Approximate values from a learned model for materials that may not exist

Task: estimate the ML-r2SCAN meta-GGA result for amorphous Sr71Si21La8 oxide (remark: a learned potential made the glass).
Answer: predicted band gap Eg including band-tail states 3.46 eV

Q: What does ML-HSE06 hybrid DFT give for the Cs2KAs(310) surface [No. 216] (from the bulk band edges)?
A: The ionization potential (IP) is 1.90 eV.

Q: What does ML-r2SCAN meta-GGA give for Na2Sn(SbO4)2 [No. 129]?
A: The electron effective mass is 0.35 m0.

Q: What does ML-r2SCAN+rVV10 with HSE06 band edges give for I41/a CaZnF4(101) on I-42d CuInSe2(110)?
A: The VBO (CaZnF4 relative to CuInSe2) is -4.61 eV.